Learned estimates of DFT results for known or invented materials (not calculations)

Ca2Sn3O8 [C2/m], at 300 K | ML-DFT (r2SCAN) | lattice thermal conductivity κl in the absence of isotopic disorder: 10.9 W m⁻¹ K⁻¹
Be4AlC2HS [P6_3mc], at 300 K | ML-DFT (r2SCAN) | lattice thermal conductivity κl in the absence of isotopic disorder: 31.2 W m⁻¹ K⁻¹
Li2Tl2PuS4 [C2/m], temperature: 300 | ML-r2SCAN+rVV10 | isotope-pure κph at T = 300 K, averaged over directions (BTE, r2SCAN): 0.92 W m⁻¹ K⁻¹
Ba3Ca4Cd2Si3Se15 [R3], at 300 K | ML-r2SCAN+rVV10 | lattice thermal conductivity κl in the absence of isotopic disorder: 0.49 W m⁻¹ K⁻¹